Estimated by a model fitted to DFT

Formula, Method, Remark, Work of separation [J/m²]
HfTe5(010)/Pt2Si(101) junction, ML-predicted r²SCAN+rVV10, -, 0.87
interface between NiAl(110) and Y2Si2O7(110), ML-predicted r²SCAN+rVV10, this method failed a lab check: a work of adhesion's change between two substrates, 0.98
ZnAl2Te4(100)/KAuO2(010) junction, ML-predicted r²SCAN+rVV10, -, 0.26
β-Co(100)/TiW(110) [bcc (110)] junction, ML-predicted r²SCAN+rVV10, -, 5.67
Cu2ZnGeSe4(001)/LaCuOSe(102) junction, ML-predicted r²SCAN+rVV10, -, 0.71
interface between Ti(0001) and α-cristobalite-structured SiO2(101), ML-predicted r²SCAN+rVV10, this method failed a lab check: a work of adhesion's change between two substrates, 1.77
Fd-3m Ge(110) on P4mm PbTiO3(100), ML-predicted r²SCAN+rVV10, -, 0.83
NdPt2(110)/cubic LaAlO3(110) junction, ML-predicted r²SCAN+rVV10, this method failed a lab check: work of separation, 1.74